Estimates for ideal, clean interfaces

| Crystal | Functional | Remark | Result |
|---|---|---|---|
| tungsten(110)/K2NiF4-structured strontium orthotitanate (001) stack | surrogate r2SCAN+rVV10 | this method failed a lab check: a work of adhesion's change between two substrates | interfacial cleavage energy 1.44 J/m2 |
| ytterbium(111)/manganese aluminum (001) junction | surrogate r2SCAN+rVV10 | - | work of separation (WoS) 2.28 J/m2 |